Machine-learning estimates, not calculations

According to ML-HSE06 hybrid DFT, N on O's site next to Re on Hf's site in HfO2 in Pca21 has an E_bind (positive = bound) for N_O⁵⁺ + Re_Hf³⁺ → (N_O–Re_Hf)⁸⁺ of -2.04 eV. At the ML-predicted HSE06 hybrid DFT level, a C substitutional on As complexed with a P substitutional on Ga in zinc-blende GaAs in F-43m shows an E_bind (positive = bound) for C_As⁻ + P_Ga⁺ → (C_As–P_Ga)⁰ of 0.46 eV. At the ML-predicted HSE06 hybrid DFT level, Se on O's site next to interstitial F in cubic Y2O3 in Ia-3 shows an E_bind (positive = bound) for Se_O²⁺ + F_i⁺ → (Se_O–F_i)³⁺ of 2.11 eV. At the ML-HSE06 hybrid DFT level, a Ge substitutional on Si complexed with the Co interstitial in 4H-SiC in P6_3mc shows an E_bind (positive = bound) for Fermi level at the conduction band minimum of 0.06 eV. At the ML-predicted HSE06 hybrid DFT level, a Nb substitutional on Sc complexed with an Y substitutional on Sc in cubic Sc2O3 shows an E_bind (positive = bound) for Nb_Sc⁰ + Y_Sc⁰ → (Nb_Sc–Y_Sc)⁰ of 0.17 eV. According to estimated HSE06 hybrid DFT, P on Ge's site next to interstitial Cl in diamond-cubic Ge in Fd-3m has an E_bind (positive = bound) for Fermi level at the conduction band minimum of 0.68 eV. At the ML-estimated HSE06 hybrid DFT level, Si on In's site next to interstitial Be in bixbyite In2O3 in Ia-3 shows an E_bind (positive = bound) for Si_In⁺ + Be_i²⁺ → (Si_In–Be_i)³⁺ of 0.13 eV. At the surrogate HSE06 hybrid DFT level, a Fe substitutional on Sn complexed with a Si substitutional on Sn in alpha-SnO shows an E_bind (positive = bound) for Fermi level in the middle of the gap of 0.08 eV. According to ML-HSE06 hybrid DFT, a Te substitutional on O complexed with an Y substitutional on Zn in wurtzite ZnO has an E_bind (positive = bound) for Te_O⁰ + Y_Zn⁺ → (Te_O–Y_Zn)⁺ of 0.03 eV. According to ML-HSE06 hybrid DFT, a Cl substitutional on N complexed with the C interstitial in sinoite (Si2N2O) has an E_bind (positive = bound) for Cl_N²⁺ + C_i⁺ → (Cl_N–C_i)³⁺ of -1.75 eV. According to ML-predicted HSE06 hybrid DFT, a B substitutional on Zn complexed with a N substitutional on S in zinc-blende ZnS has an E_bind (positive = bound) for neutral pair from neutral constituents of 3.86 eV. At the surrogate HSE06 hybrid DFT level, an As substitutional on Mo complexed with a Ga substitutional on Mo in 2H-MoS2 in P6_3/mmc shows an E_bind (positive = bound) for Fermi level in the middle of the gap of 0.04 eV. According to ML-estimated HSE06 hybrid DFT, Lu on Si's site next to P on Si's site in alpha-quartz SiO2 in P3221 has an E_bind (positive = bound) for Lu_Si⁰ + P_Si⁺ → (Lu_Si–P_Si)⁺ of 0.74 eV. At the ML-predicted HSE06 hybrid DFT level, a Si substitutional on Zr complexed with a Sn substitutional on Zr in monoclinic ZrO2 in P2_1/c shows an E_bind (positive = bound) for neutral pair from neutral constituents of 0.31 eV. At the surrogate HSE06 hybrid DFT level, a La substitutional on Zr complexed with a Na substitutional on Hf in monoclinic ordered Hf0.5Zr0.5O2 in Pc (an ordered alloy) shows an E_bind (positive = bound) for Fermi level at the host's own trapped hole's level of 0.71 eV. At the surrogate HSE06 hybrid DFT level, P on Ga's site next to Y on Ga's site in wurtzite GaN in P63mc shows an E_bind (positive = bound) for Fermi level at the conduction band minimum of 0.54 eV.